Calculated results with some random noise added

According to approximate HSE06, a single Sc atom replacing Hf immediately neighbouring an empty O lattice site in Hf0.5Zr0.5O2 in hafnia's polar orthorhombic form, with Hf and Zr in alternate (001) planes has a charge transition level (0/-1) below the conduction band minimum of 1.28 eV.
At the approximate HSE06 level, fluorine at an oxygen site beside carbon on the oxygen site in monoclinic ZrO2 [P21/c] shows a complex binding energy with E_F at the conduction band's bottom of 0.94 eV.
At the approximate HSE06 level, the 1NN complex of the P_Si substitutional defect with Be substituting for Si in 4H-SiC shows a ε(0/-1) referenced to the valence band edge of 1.27 eV.
At the approximate HSE06 level, N at an O site beside an As atom occupying a Ge site in rutile GeO2 [P42/mnm] shows a binding energy when E_F lies at mid-gap of 0.53 eV.
According to approximate HSE06, the +2 state of Ta interstitial in bixbyite Sc2O3 (unpaired electrons: 3) (remark: If the spin changes on the way, to 1 unpaired electrons, the barrier in r2SCAN could be as low as 2.02 eV; If the spin changes on the way, to 1 unpaired electrons, the barrier in HSE06 could be as low as 2.12 eV) has a long-range migration barrier (in all three dimensions) of 2.18 eV.
According to approximate HSE06, Be at an Al site next to substitutional Ge on the Al sublattice in wurtzite AlN [P63mc] has a location of ε(0/-2) above the valence band edge of 5.18 eV.
According to approximate HSE06, N on O's site next to a vacancy of La in hexagonal La2O3 (remark: the host may rearrange around N_O–v_La(0); the host may rearrange around v_La(0)) has a binding energy (positive if they attract) (between neutral defects) of 4.09 eV.
According to approximate HSE06, the Ti_Hf substitutional defect and N occupying one O site side by side in hafnon, HfSiO4 has a binding energy of the complex formed via N_O(+3) + Ti_Hf(0) → N_O–Ti_Hf(+3) of 2.07 eV.
At the approximate HSE06 level, a nearest-neighbor pair of interstitial H and Ga in place of one As atom in zinc-blende GaAs [F-43m] shows a +1/0 ionization level above the VBM of 0.46 eV.
According to approximate HSE06, Hf occupying one Ga site next to Zn occupying one Ga site in β-Ga2O3 [C2/m] has a binding energy (positive if they attract) (Fermi level at mid-gap) of 0.27 eV.
At the approximate HSE06 level, the F_O-F_O complex in quartz (SiO2) [P3221] (remark: the host may rearrange around F_O(0)) shows a E_B (neutral) of 3.73 eV.
According to approximate r2SCAN, Ta on interstitial sites, q = 0 in GaP [F-43m] (zinc-blende, unpaired electrons: 1) (remark: The search reached its limit of time before it had tried every likely hop, so a lower path is likelier than usual; If the spin changes on the way, to 3 unpaired electrons, the barrier in r2SCAN could be as low as 1.66 eV; If the spin changes on the way, to 3 unpaired electrons, the barrier in HSE06 could be as low as 1.70 eV) has a migration barrier (in all three dimensions) of 1.85 eV.
At the approximate HSE06 level, a nearest-neighbor pair of substitutional P on the Si sublattice and Mg on the Si site in β-Si3N4 shows a pair binding energy for a Fermi level at mid-gap of 1.83 eV.
According to approximate HSE06, an interstitial N atom immediately neighbouring one S atom in place of a host N atom in wurtzite GaN (remark: the host may rearrange around S_N–N_i(+2)) has a location of ε(+2/+1) above the valence band edge of 0.73 eV.
At the approximate HSE06 level, substitutional Al on the Ge site and the O interstitial on neighbouring sites in α-Ge shows a binding energy of the neutral pair of 0.32 eV.
At the approximate HSE06 level, a single Hf atom replacing Al with one Si atom in place of a host Al atom as its nearest neighbour in theta-Al2O3 [C2/m] shows a pair binding energy (Hf_Al(-1) + Si_Al(+1) → Hf_Al–Si_Al(0)) of 0.46 eV.
According to approximate r2SCAN, Ag_i^0 in CaF2 [Fm-3m] (fluorite-type, unpaired electrons: 1) has a migration barrier (in all three dimensions) of 0.75 eV.
According to approximate HSE06, a complex of the La_Hf substitutional defect and a single N atom replacing O at nearest-neighbour separation in ferroelectric orthorhombic HfO2 has a complex binding energy for total charge +2 of 1.27 eV.
According to approximate HSE06, a complex of the Be_C substitutional defect and substitutional O on the C site at nearest-neighbour separation in C [Fd-3m] has a reaction energy gain for Be_C(0) + O_C(+1) → Be_C–O_C(+1) of 4.76 eV.
According to approximate HSE06, He atom at an interstitial site with charge 0 in LaAlO3 [R-3c] (rhombohedral) has an energy barrier for diffusion (excluding formation) (in all three dimensions) of 1.26 eV.
According to approximate HSE06, a nearest-neighbor pair of a Cr interstitial and Al on the Si site in silicon has a stabilization energy of the pair in Al_Si(-1) + Cr_i(+1) + h⁺ → Al_Si–Cr_i(+1) of 0.67 eV.
At the approximate HSE06 level, a vacancy left by a missing Ge atom immediately neighbouring an extra H atom between lattice sites in zinc-blende SiGe (an ordered alloy) (remark: v_Ge–H_i(+1) can rearrange into a lower defect; v_Ge–H_i(0) can rearrange into a lower defect; at or just beyond a band edge in HSE06) shows a transition level above valence band (+1/0) of 0.12 eV.
According to approximate HSE06, Ar interstitial in the 0 charge state in SrTiO3 [I4/mcm] (tetragonal) has a migration barrier (within the (1 -1 0) plane) of 0.97 eV.
At the approximate HSE06 level, a N_O substitution beside La in place of one Zr atom in zircon (ZrSiO4) shows a transition level above valence band (+1/0) of 1.62 eV.